ML-r²SCAN+rVV10 with HSE06 band edges predicts that baryte-structured BaSO4(001) covered by Cu(111) has a φBn of 4.18 eV.
ML-r²SCAN+rVV10 with HSE06 band edges predicts that rutile-structured MgF2(100) covered by Na(110) has a φBn of 1.21 eV.
ML-r²SCAN+rVV10 with HSE06 band edges gives Ag(001) on Li2CO3(001) (zabuyelite structure) a φBn of 3.55 eV.
ML-r²SCAN+rVV10 with HSE06 band edges predicts that Rh(001) on KCl(001) (rock salt structure) has a φBn of 2.60 eV.
ML-r²SCAN+rVV10 with HSE06 band edges gives Ti(0001) on Al-ended LiAlO2(101) (γ-LiAlO2 structure) a φBn of 2.33 eV.
ML-r²SCAN+rVV10 with HSE06 band edges gives In(101) on C(111) (diamond structure) a φBn of 3.78 eV.
ML-r²SCAN+rVV10 with HSE06 band edges gives In2O3(0001) (corundum type) covered by Tl(0001) a φBn of -0.26 eV.
ML-r²SCAN+rVV10 with HSE06 band edges gives ZrO2(−111) (baddeleyite type) covered by Cu(111) a φBn of 1.55 eV.
ML-r²SCAN+rVV10 with HSE06 band edges predicts that cubic perovskite-structured KTaO3(110) covered by Ru(0001) has a φBn of -0.07 eV.
ML-r²SCAN+rVV10 with HSE06 band edges gives Co(0001) on TiO2(001) (brookite structure) a φBn of 0.63 eV.
ML-r²SCAN+rVV10 with HSE06 band edges gives scheelite-structured LiYF4(112) covered by Nb(110) a φBn of 3.48 eV.
ML-r²SCAN+rVV10 with HSE06 band edges gives sinoite-structured Si2N2O(110) covered by Zr(0001) a φBn of 3.36 eV.
ML-r²SCAN+rVV10 with HSE06 band edges predicts that rutile-structured ZnF2(110) covered by V(110) has a φBn of 1.34 eV.
ML-r²SCAN+rVV10 with HSE06 band edges gives Au(111) on ThO2(111) (fluorite structure) a φBn of 3.35 eV.
ML-r²SCAN+rVV10 with HSE06 band edges gives ilmenite-structured ZnTiO3(0001) covered by Ga(010) a φBn of 1.57 eV.
ML-r²SCAN+rVV10 with HSE06 band edges gives Pb(111) on GeO2(100) (rutile structure) a φBn of -0.32 eV.